Surrogate-model predictions

monoclinic hafnium oxide in P21/c, no. 14, Mg_Hf-Se_O complex by surrogate hybrid DFT (HSE06) (remark: shallow levels aren't counted) => transition level above valence band (+6/+4) 0.49 eV
theta-alumina, Zr_Al-C_i complex by surrogate hybrid DFT (HSE06) (remark: shallow levels aren't counted) => transition level above valence band (+2/+1) 2.25 eV